In contrast, CsAg2PSe4 has an ML-estimated band gap of 3.17 electronvolts.

As discussed, the ML-estimated refractive index of N3O5 is 1.66.

Among its properties, silicon monotelluride has an ML-estimated temperature of fusion of 980 K.

Actually the ML-estimated Youngs modulus of Ni6B11C2 is 290 GPa.

# ML-estimated energy gap of GeTe0.9Se0.1: 0.69 electronvolts

PSbS -> ML-estimated modulus of rigidity: 14.8 gigapascals

In Ni2C2S4 the ML-estimated heat of formation is -0.05 eV/atom at room temperature.

Near room temperature, the ML-estimated band gap of In0.08Ga0.92N is 2.86 eV.